orthorhombic Ag5RuZn2 in Pbam, #55 was studied in ML-r2SCAN meta-GGA, where its interband ε2 (1.25 eV) equals 32.1.
Within ML-r2SCAN meta-GGA, tetragonal La2Ir2Mg in P4/mbm, #127 is found to have an interband ε2 (1.25 eV) of 32.4.
monoclinic Ca2Ni2Al in C2/c, #15 was studied in ML-r2SCAN meta-GGA, where its interband ε2 (1.25 eV) equals 29.4.
monoclinic Y6SnSi2Se3 in C2/m, #12 was studied in ML-r2SCAN meta-GGA, where its interband ε2 (1.25 eV) equals 14.3.